At the ML-RPBE level, the (001) surface of VPdPt2 (Pmmn) shows a C adsorption energy (RPBE) of 2.63 eV. According to ML-DFT (r2SCAN), orthorhombic Y₂NbSi (No. 67) has a bulk modulus B of 77 GPa. According to ML-HSE06 + SOC, InAs₀.₃₁₂₅P₀.₆₈₇₅/Al₀.₁₈₇₅Ga₀.₈₁₂₅As, coherently strained to (001)-oriented AlAs₀.₃₇₅P₀.₆₂₅ (remark: this method failed a lab check) has a valence band lineup (InAs₀.₃₁₂₅P₀.₆₈₇₅ measured from Al₀.₁₈₇₅Ga₀.₈₁₂₅As) of 0.06 eV. At the ML-DFT (r2SCAN) level, monoclinic LaV₇Ga₄Pt₂ (No. 12) shows a G of 67 GPa. According to ML-r2SCAN+rVV10, a cubic ZrCo₃Ni(221) slab (No. 221) has a vacuum work function of 4.21 eV. According to ML-DFT (r2SCAN), La2RhPt (P21/m) has a formation energy of -1.02 eV/atom. At the ML-DFT (r2SCAN) level, a tetragonal Co₄Pt₄Ge(301) slab (No. 139) shows an adsorption energy of NH₃ calculated with the r²SCAN functional of -0.95 eV. At the ML-r2SCAN+rVV10 level, the Ca(111)/Ta₂O₅(110) interface (remark: this method failed a lab check) shows an interface separation energy of 2.14 J/m².